Estimates, from a fitted model

# ML-estimated thermal conductivity κ [W/mK]; ML-estimated compression modulus [GPa]
Nd1.64Gd0.36O3: 2.54 140
Fe₀.₅₄Cu₀.₄₆Cr₂S₄: 2.86 90
Rb₂ScYH₈: 2.48 25
YNiP: 15.2 120
Cs₄CaTiNiF₁₂: 1.09 37
CdSnSb₂ (I4̄2d, no. 122): 3.48 48
NBr: 2.03 7.5
Cu₃AgO₂: 3.26 100
ZnCd₂S₃: 5.6 65
K₂CsI₃: 1.17 11
I4/mmm CsAg1.9Fe0.1S2: 0.398 32
CrSiS₃: 2.78 40
La₃TaO₇: 1.32 120
MgZn₂AsP (Cmc2₁, no. 36): 2.48 67
Ba₂MgSb₂: 0.95 31
Zn₀.₂₉Be₀.₇₁Se: 12.6 79
LaTe₂SbO: 1.19 44
Na₀.₉₂Li₀.₀₈DyGeO₄: 3.01 90
Ag₃GeP₇ (P2₁/m, no. 11): 1.54 68
GdHKO9P2Tm: 1.93 90
Pb₀.₅₅Sn₀.₄₅Se: 1.11 51
Mn₂PbO₄: 1.95 100
Dy₂Pb₂O₇: 1.63 170
Li₂ZrTeS₆: 1.45 37